ML-HSE06 + spin-orbit coupling predicts that In0.3125Ga0.6875As/Cd0.6875Mg0.3125S0.625Se0.375 on MgSe(110) (remark: this method failed a lab check) has an electron barrier from the first layer into the second of 0.34 eV.
ML-HSE06 + spin-orbit coupling gives In₀.₅₆₂₅Al₀.₄₃₇₅As₀.₆₈₇₅P₀.₃₁₂₅/GaAs₀.₀₆₂₅Sb₀.₉₃₇₅ on a (001) AlAs substrate (remark: this method failed a lab check) an electron barrier from the first layer into the second of 0.05 eV.
ML-HSE06 + spin-orbit coupling predicts that AlSb/Hg₀.₁₂₅Cd₀.₆₈₇₅Mg₀.₁₈₇₅Se on a (001) InAs substrate (remark: this method failed a lab check) has an electron barrier from the first layer into the second of -1.22 eV.
ML-HSE06 + spin-orbit coupling predicts that GaAs₀.₆₂₅Sb₀.₃₇₅/Cd₀.₅Mg₀.₅S₀.₃₁₂₅Se₀.₆₈₇₅ on a (001) GaSb substrate (remark: this method failed a lab check) has an electron barrier from the first layer into the second of 0.35 eV.
ML-HSE06 + spin-orbit coupling predicts that Al₀.₃₁₂₅Ga₀.₆₈₇₅As₀.₅P₀.₅/In₀.₇₅Al₀.₂₅P on a (001) InP₀.₃₇₅Sb₀.₆₂₅ substrate (remark: this method failed a lab check) has an electron barrier from the first layer into the second of 0.25 eV.
ML-HSE06 + spin-orbit coupling gives Cd₀.₀₆₂₅Mg₀.₉₃₇₅S/In₀.₅Al₀.₅As₀.₁₂₅P₀.₈₇₅ on a (001) InP substrate (remark: this method failed a lab check) an electron barrier from the first layer into the second of -0.36 eV.
ML-HSE06 + spin-orbit coupling gives Zn₀.₀₆₂₅Cd₀.₉₃₇₅S/In₀.₄₃₇₅Ga₀.₅₆₂₅Sb on a (001) AlAs substrate (remark: this method failed a lab check) an electron barrier from the first layer into the second of 0.38 eV.
ML-HSE06 + spin-orbit coupling gives GaAs₀.₀₆₂₅Sb₀.₉₃₇₅/In₀.₉₃₇₅Ga₀.₀₆₂₅P₀.₃₁₂₅Sb₀.₆₈₇₅ on a (001) GaSb substrate (remark: this method failed a lab check) an electron barrier from the first layer into the second of -0.32 eV.
ML-HSE06 + spin-orbit coupling predicts that Al₀.₀₆₂₅Ga₀.₉₃₇₅Sb/InP₀.₅Sb₀.₅ on a (001) GaSb substrate (remark: this method failed a lab check) has an electron barrier from the first layer into the second of -0.41 eV.
ML-HSE06 + spin-orbit coupling predicts that Hg₀.₅₆₂₅Cd₀.₄₃₇₅S/Al₀.₆₈₇₅Ga₀.₃₁₂₅As₀.₅Sb₀.₅ on a (001) InP substrate (remark: this method failed a lab check) has an electron barrier from the first layer into the second of 1.47 eV.
ML-HSE06 + spin-orbit coupling predicts that In₀.₁₂₅Al₀.₃₁₂₅Ga₀.₅₆₂₅As₀.₃₇₅P₀.₆₂₅/Al₀.₇₅Ga₀.₂₅As₀.₈₁₂₅P₀.₁₈₇₅ on a (110) GaP substrate (remark: this method failed a lab check) has an electron barrier from the first layer into the second of -0.18 eV.
ML-HSE06 + spin-orbit coupling gives In₀.₇₅Ga₀.₂₅As₀.₅₆₂₅Sb₀.₄₃₇₅/In₀.₉₃₇₅Al₀.₀₆₂₅As on a (001) GaSb substrate (remark: this method failed a lab check) an electron barrier from the first layer into the second of -0.17 eV.
ML-HSE06 + spin-orbit coupling predicts that In₀.₁₂₅Al₀.₄₃₇₅Ga₀.₄₃₇₅As/In₀.₉₃₇₅Ga₀.₀₆₂₅As₀.₁₈₇₅P₀.₈₁₂₅ on a (001) InP substrate (remark: this method failed a lab check) has an electron barrier from the first layer into the second of -0.37 eV.
ML-HSE06 + spin-orbit coupling predicts that Si₀.₃₇₅Ge₀.₆₂₅/Si₀.₉₆₈₇₅Ge₀.₀₃₁₂₅ on a (001) ZnSe substrate (remark: this method failed a lab check) has an electron barrier from the first layer into the second of -0.49 eV.
ML-HSE06 + spin-orbit coupling predicts that In₀.₃₇₅Al₀.₆₂₅As/Al₀.₃₁₂₅Ga₀.₆₈₇₅As on a (110) GaAs substrate (remark: this method failed a lab check) has an electron barrier from the first layer into the second of 0.16 eV.
ML-HSE06 + spin-orbit coupling gives Cd₀.₆₈₇₅Zn₀.₃₁₂₅S/AlP on a (110) GaAs substrate (remark: this method failed a lab check) an electron barrier from the first layer into the second of 0.40 eV.
ML-HSE06 + spin-orbit coupling gives In₀.₄₃₇₅Al₀.₃₇₅Ga₀.₁₈₇₅As/In₀.₁₂₅Al₀.₈₇₅P₀.₉₃₇₅Sb₀.₀₆₂₅ on a (110) GaAs₀.₆₂₅P₀.₃₇₅ substrate (remark: this method failed a lab check) an electron barrier from the first layer into the second of -0.01 eV.
ML-HSE06 + spin-orbit coupling gives MgS₀.₇₅Te₀.₂₅/ZnSe₀.₆₈₇₅Te₀.₃₁₂₅ on a (001) MgS₀.₇₅Te₀.₂₅ substrate (remark: this method failed a lab check) an electron barrier from the first layer into the second of -0.51 eV.
ML-HSE06 + spin-orbit coupling gives InP/MgS₀.₂₅Se₀.₇₅ on a (001) MgSe substrate (remark: this method failed a lab check) an electron barrier from the first layer into the second of 0.82 eV.
ML-HSE06 + spin-orbit coupling predicts that In₀.₃₇₅Al₀.₂₅Ga₀.₃₇₅As₀.₅Sb₀.₅/In₀.₉₃₇₅Al₀.₀₆₂₅As₀.₈₇₅Sb₀.₁₂₅ on a (001) GaSb substrate (remark: this method failed a lab check) has an electron barrier from the first layer into the second of -0.56 eV.
ML-HSE06 + spin-orbit coupling predicts that In₀.₆₈₇₅Al₀.₃₁₂₅P/Al₀.₄₃₇₅Ga₀.₅₆₂₅As on a (110) GaAs substrate (remark: this method failed a lab check) has an electron barrier from the first layer into the second of 0.17 eV.
ML-HSE06 + spin-orbit coupling gives In0.5Al0.5P/Al0.5Ga0.5As on In0.34Al0.66As(001) (remark: this method failed a lab check) an electron barrier from the first layer into the second of 0.17 eV.
ML-HSE06 + spin-orbit coupling gives Hg0.5Cd0.5S/In0.625Al0.375P on Zn0.375Mg0.625Se(001) (remark: this method failed a lab check) an electron barrier from the first layer into the second of 1.33 eV.
ML-HSE06 + spin-orbit coupling gives Si₀.₂₅Ge₀.₇₅/Si₀.₉₆₈₇₅Ge₀.₀₃₁₂₅ on a (110) Si₀.₇₅Ge₀.₂₅ substrate (remark: this method failed a lab check) an electron barrier from the first layer into the second of -0.27 eV.
ML-HSE06 + spin-orbit coupling predicts that In0.1875Al0.8125P/Al0.0625Ga0.9375P on Al0.25Ga0.75As(001) (remark: this method failed a lab check) has an electron barrier from the first layer into the second of 0.14 eV.
ML-HSE06 + spin-orbit coupling predicts that AlAs0.4375P0.5625/In0.125Al0.5625Ga0.3125P on GaAs(001) (remark: this method failed a lab check) has an electron barrier from the first layer into the second of 0.08 eV.
ML-HSE06 + spin-orbit coupling predicts that AlAs₀.₅₆₂₅P₀.₄₃₇₅/Al₀.₉₃₇₅Ga₀.₀₆₂₅As₀.₀₆₂₅P₀.₉₃₇₅ on a (001) In₀.₀₆₂₅Ga₀.₉₃₇₅As substrate (remark: this method failed a lab check) has an electron barrier from the first layer into the second of -0.18 eV.
ML-HSE06 + spin-orbit coupling predicts that GaAs0.4375Sb0.5625/InAs0.25P0.75 on InP(001) (remark: this method failed a lab check) has an electron barrier from the first layer into the second of -0.30 eV.
ML-HSE06 + spin-orbit coupling gives Ge/GaAs0.875Sb0.125 on GaAs0.3125P0.6875(110) (remark: this method failed a lab check) an electron barrier from the first layer into the second of 0.13 eV.
ML-HSE06 + spin-orbit coupling predicts that Zn₀.₃₇₅Cd₀.₆₂₅Se/In₀.₇₅Al₀.₀₆₂₅Ga₀.₁₈₇₅As₀.₈₇₅Sb₀.₁₂₅ on a (001) InP substrate (remark: this method failed a lab check) has an electron barrier from the first layer into the second of -0.20 eV.
ML-HSE06 + spin-orbit coupling gives In₀.₃₇₅Ga₀.₆₂₅As₀.₈₁₂₅Sb₀.₁₈₇₅/Al₀.₄₃₇₅Ga₀.₅₆₂₅As₀.₄₃₇₅Sb₀.₅₆₂₅ on a (001) InAs substrate (remark: this method failed a lab check) an electron barrier from the first layer into the second of 0.79 eV.
ML-HSE06 + spin-orbit coupling predicts that ZnSe0.3125Te0.6875/Ge on GaAs(110) (remark: this method failed a lab check) has an electron barrier from the first layer into the second of -0.36 eV.